Crystal & Symmetry & Theory & Reflectance (650 nm) [%] \\
\hline
RuPd5Ga4 & P4/mmm, tetragonal & ML-r²SCAN & 60.7 \\
CaLa2AlN & P4/mmm, tetragonal & ML-r²SCAN+rVV10 & 47.3 \\
Nb4Ir5Sn & P4/mmm, tetragonal & ML-r²SCAN & 52.0 \\
La3Y3Ti4Ag2 & P21/c & ML-r²SCAN & 62.0 \\
Zr2PtIn3 & Pmm2, orthorhombic & ML-r²SCAN & 53.0 \\
La2Rh2Sn3 & C2/m, monoclinic & ML-r²SCAN & 51.6 \\
Mn4V8Fe3Pt & Pmc21, orthorhombic & ML-r²SCAN & 56.5 \\
Nb2Ni2In & P4/mbm, tetragonal & ML-r²SCAN & 56.8 \\
TaMnAl2Ga3Ru3Au2 & C2 & ML-r²SCAN & 51.7 \\
Zr2Zn3Al & Pmm2, orthorhombic & ML-r²SCAN & 50.4 \\
Ti4InC2S & P-6m2, hexagonal & ML-r²SCAN & 50.4 \\
C3Pd4Cu2 & C2/m, monoclinic & ML-r²SCAN & 55.3 \\
ScTiP & Pnma, orthorhombic & ML-r²SCAN & 49.8 \\
Sr2CuSn6 & Amm2, orthorhombic & ML-r²SCAN & 62.5 \\
ZrCu8In3 & P3m1, trigonal & ML-r²SCAN & 71.7 \\
LiMgGa4 & P-3m1, trigonal & ML-r²SCAN & 72.5 \\
ZrNbSi4 & C2/m, monoclinic & ML-r²SCAN & 48.8 \\
Ba2AuZn3 & Cmcm, orthorhombic & ML-r²SCAN & 63.5 \\
ScSbTe & Pnma, orthorhombic & ML-r²SCAN & 50.8 \\
LaAlS & Cmcm, orthorhombic & ML-r²SCAN & 43.6 \\
FeMg2Pd & Pmmm, orthorhombic & ML-r²SCAN & 64.0 \\
La4RuGa & F-43m, cubic & ML-r²SCAN & 61.7 \\
YIr2CuB & P4/mmm, tetragonal & ML-r²SCAN & 47.3 \\
Bi3SeTa3 & P63/m, hexagonal & ML-r²SCAN & 47.8 \\